Machine-learning estimates, not calculations

With estimated DFT-r2SCAN, we obtain for Br hopping between interstitial positions in ZnS [F-43m, cubic] (zinc-blende, 1+ charge state) a migration barrier of 0.7 eV.
With ML-estimated DFT-HSE06, we obtain for Nb migration by the vacancy mechanism in BAs [F-43m] (zinc-blende, on B's site, paired with a vacancy of B, charge -1) a migration barrier of 4.05 eV.
With estimated DFT-r2SCAN, we obtain for As hopping between interstitial positions in BeO [P6_3mc, hexagonal] (wurtzite, 5+ charge state) a migration barrier of 3.63 eV.
With estimated DFT-r2SCAN, we obtain for V_Ir-mediated Hf_Ir diffusion in Ir a migration barrier of 2.51 eV.
With surrogate DFT-r2SCAN, we obtain for V_Au-mediated S_Au diffusion in Au a migration barrier of 0.28 eV.
With ML-estimated DFT-r2SCAN, we obtain for Cl hopping between interstitial positions in La2O3 [P-3m1, trigonal] (hexagonal, 1+ charge state) a migration barrier of 1.3 eV.
Calculations on V_Si-mediated Cu_Si diffusion in SiC [P6_3mc, hexagonal] (4H, neutral charge state) with ML-estimated DFT-r2SCAN yield a migration barrier of 3.88 eV.
Calculations on Ga hopping between interstitial positions in LaAlO3 [R-3c, rhombohedral] (rhombohedral, 3+ charge state) with estimated DFT-r2SCAN yield a migration barrier of 0.91 eV.
Calculations on Cl migration by the vacancy mechanism in MgO [Fm-3m] (rock-salt, on O's site, paired with a vacancy of O, charge +1) with ML-predicted DFT-HSE06 yield a migration barrier of 4.83 eV.
Calculations on In migration by the interstitial mechanism in ZnSe [F-43m] (zinc-blende, charge +1) with ML-estimated DFT-r2SCAN yield a migration barrier of 0.97 eV.
Calculations on Sb migration by the interstitial mechanism in TiO2 [P42/mnm] (rutile, charge -1) with surrogate DFT-HSE06 yield a migration barrier of 1.09 eV.
Calculations on Ge hopping between interstitial positions in YF3 [Pnma, orthorhombic] (orthorhombic, 4+ charge state) with ML-DFT-r2SCAN yield a migration barrier of 1.99 eV.
With ML-estimated DFT-r2SCAN, we obtain for V_Ga-mediated Fe_Ga diffusion in GaAs (3- charge state) a migration barrier of 1.96 eV.
Calculations on Ba migration by the vacancy mechanism in GaSb [F-43m] (zinc-blende, on Ga's site, paired with a vacancy of Ga, charge -4) with ML-DFT-r2SCAN yield a migration barrier of 2.28 eV.
Calculations on Ti hopping between interstitial positions in Si (1- charge state) with estimated DFT-r2SCAN yield a migration barrier of 1.69 eV.
With ML-estimated DFT-r2SCAN, we obtain for F hopping between interstitial positions in CdTe (1- charge state) a migration barrier of 0.92 eV.
Calculations on Mn migration by the interstitial mechanism in GaN [P63mc] (wurtzite, charge +1) with surrogate DFT-HSE06 yield a migration barrier of 1.2 eV.
With ML-estimated DFT-HSE06, we obtain for Mo hopping between interstitial positions in Al2O3 [C2/m, monoclinic] (θ-phase, 4+ charge state) a migration barrier of 1.8 eV.
With ML-estimated DFT-HSE06, we obtain for V_Zn-mediated Mg_Zn diffusion in ZnTe (2- charge state) a migration barrier of 1.25 eV.
With ML-DFT-HSE06, we obtain for S hopping between interstitial positions in Sc2O3 [Ia-3, cubic] (bixbyite, 2- charge state) a migration barrier of 1.86 eV.
With surrogate DFT-HSE06, we obtain for Pd hopping between interstitial positions in CaF2 [Fm-3m, cubic] (fluorite-type, 2+ charge state) a migration barrier of 2.05 eV.
With ML-predicted DFT-HSE06, we obtain for P hopping between interstitial positions in AlAs (1- charge state) a migration barrier of 0.97 eV.
Calculations on Zr hopping between interstitial positions in InP (2+ charge state) with ML-predicted DFT-r2SCAN yield a migration barrier of 1.46 eV.
With estimated DFT-r2SCAN, we obtain for Cu hopping between interstitial positions in Y2O3 [Ia-3, cubic] (bixbyite, 2+ charge state) a migration barrier of 0.93 eV.